Properties predicted by machine learning for materials that may not exist (not simulated directly).

HfNb2B4 (Immm) by ML-r²SCAN -> absorptive part of the interband relative permittivity at 1 eV 36.4
Ti-V-Co compound Ti4VCo (P4/mmm) by ML-r²SCAN -> absorptive part of the interband relative permittivity at 1 eV 34.8
Co-Ni-Zn compound CoNiZn4 (Cmmm) by ML-r²SCAN -> absorptive part of the interband relative permittivity at 1 eV 32.6
Ti3Co3Ge2 (titanium cobalt germanide) (Pn-3m) by ML-r²SCAN -> absorptive part of the interband relative permittivity at 1 eV 19.0
Ba-Ag-In-Bi compound BaAgIn2Bi (Pc) by ML-r²SCAN -> absorptive part of the interband relative permittivity at 1 eV 31.6
Nb-V-Co-Ni compound Nb3VCo5Ni6 (R-3m) by ML-r²SCAN -> absorptive part of the interband relative permittivity at 1 eV 51.9
Bi7C12Mn8Y21 (P-6m2) by ML-r²SCAN -> absorptive part of the interband relative permittivity at 1 eV 18.3
MoCoB2 (Pnma) by ML-r²SCAN -> absorptive part of the interband relative permittivity at 1 eV 46.9
AgHf2NiPd11Sn4 (P-6) by ML-r²SCAN -> absorptive part of the interband relative permittivity at 1 eV 35.5
SrMgIrO6 (P312) by ML-r²SCAN -> absorptive part of the interband relative permittivity at 1 eV 1.41
CsBiO3 (cesium bismuth oxide) (Pm-3m) by ML-r²SCAN -> absorptive part of the interband relative permittivity at 1 eV 3.13
Er8Mn3Ga2S8 (erbium manganese gallium sulfide) (R-3m) by ML-r²SCAN -> absorptive part of the interband relative permittivity at 1 eV 17.0
Pd-Pt compound Pd3Pt (P6_3/mmc) by ML-r²SCAN -> absorptive part of the interband relative permittivity at 1 eV 48.2
CuTe4Sr8 (R-3m) by ML-r²SCAN -> absorptive part of the interband relative permittivity at 1 eV 9.4
Sc-Hf-Ni-Ti compound ScHf2Ni4Ti (P4/mmm) by ML-r²SCAN -> absorptive part of the interband relative permittivity at 1 eV 20.1
Y-Cu-Sn compound YCuSn2 (P4/nmm) by ML-r²SCAN -> absorptive part of the interband relative permittivity at 1 eV 29.3
Ni5Ga3Ge2 (nickel gallium germanide) (Cmcm) by ML-r²SCAN -> absorptive part of the interband relative permittivity at 1 eV 26.0
YRh6Sb4 (yttrium rhodium antimonide) (P-6m2) by ML-r²SCAN -> absorptive part of the interband relative permittivity at 1 eV 23.8
Nb-Cr-Al compound Nb3Cr8Al (R3m) by ML-r²SCAN -> absorptive part of the interband relative permittivity at 1 eV 48.5
Hf8Zr13C19 (R-3m) by ML-r²SCAN -> absorptive part of the interband relative permittivity at 1 eV 13.1
Sc-Pt-Zn compound ScPt2Zn4 (P4_2/mnm) by ML-r²SCAN -> absorptive part of the interband relative permittivity at 1 eV 33.2
Al2CHf4N (P3m1) by ML-r²SCAN -> absorptive part of the interband relative permittivity at 1 eV 24.2
Ca2PdAg (P4/mmm) by ML-r²SCAN -> absorptive part of the interband relative permittivity at 1 eV 27.4
Zr4ReB10 (Amm2) by ML-r²SCAN -> absorptive part of the interband relative permittivity at 1 eV 34.0